Estimated by a model fitted to DFT

{"compound": "tetragonal Rb2CaH4 (001)/cubic BAs (110) interface", "method": "estimated r2SCAN+rVV10", "separation work [J/m^2]": 0.3}
{"compound": "Fd-3m ZnAl2O4(110) on Pna21 ZnGeN2(010)", "method": "estimated r2SCAN+rVV10", "separation work [J/m^2]": 1.99}
{"compound": "P6422 TaSi2(10-10) on I-42d ZnSnP2(110)", "method": "estimated r2SCAN+rVV10", "remark": "this method failed a lab check: work of separation", "separation work [J/m^2]": 2}
{"compound": "cubic BaF2 (110)/rhombohedral KErTe2 (10-14) interface", "method": "estimated r2SCAN+rVV10", "separation work [J/m^2]": 0.62}
{"compound": "tetragonal CuAu (001)/orthorhombic PtSi (011) interface", "method": "estimated r2SCAN+rVV10", "separation work [J/m^2]": 3.06}
{"compound": "P63/mmc GaSe(0001) on Pmn21 Ag3AsS4(010)", "method": "estimated r2SCAN+rVV10", "separation work [J/m^2]": 0.28}
{"compound": "P63mc GaN(10-10) on I4/mmm Ba2ZrS4(001)", "method": "estimated r2SCAN+rVV10", "separation work [J/m^2]": 1.38}
{"compound": "hexagonal AlB2 (10-11)/orthorhombic CaCl2 (010) interface", "method": "estimated r2SCAN+rVV10", "remark": "this method failed a lab check: work of separation", "separation work [J/m^2]": 0.43}
{"compound": "bcc Ta (100)/cubic Ca (111) interface", "method": "estimated r2SCAN+rVV10", "separation work [J/m^2]": 1.88}
{"compound": "film of Sc (0001) on SrMoO3 (110)", "method": "estimated r2SCAN+rVV10", "remark": "this method has passed no lab check, and failed one on pairs that react", "ideal work of separation (W_sep) [J/m^2]": 3.33}
{"compound": "tetragonal InGaSb2 (112) [zincblende (110)]/trigonal PtS2 (0001) interface", "method": "estimated r2SCAN+rVV10", "separation work [J/m^2]": 0.24}
{"compound": "cubic ZrRh3 (100)/bcc Ta (111) interface", "method": "estimated r2SCAN+rVV10", "separation work [J/m^2]": 5.77}